# Properties predicted by machine learning

## MgAl₂Si₃O₈ (Imm2)
ML-r2SCAN meta-GGA results
linear pressure coefficient of Eg: 19 meV/GPa

## CAl₁₄ (P4₂/mnm)
ML-r2SCAN meta-GGA results
imaginary part of the dielectric constant due to interband transitions at 1 eV: 103

## La₄YMg₈GaPd₆ (R3̄m)
ML-r2SCAN meta-GGA results
CIELAB lightness: 80.6

## Cmcm Hf3AlN(001) on Fm-3m KCl(110), fit 2
ML-r2SCAN+rVV10 results
dipole potential step across the interface: 2.17 eV

## Ba₃InP₃ (Pnma)
ML-r2SCAN and r2SCAN+rVV10 results
optical birefringence: 0.121

## Ca4Al2Si2O11 (C2)
ML-r2SCAN meta-GGA results
Debye temperature from the first moment of the phonon density of states: 816 K

## Mg₉TiTcO₁₀ (Pmmn)
ML-r2SCAN+U shifted to the HSE06 gap results
absorption threshold for vertical transitions at α = 10 μm⁻¹: 2.75 eV

## Ga₄SiSn₃O₁₄ (P1̄)
ML-r2SCAN meta-GGA results
Debye-averaged speed of sound: 4.21 km/s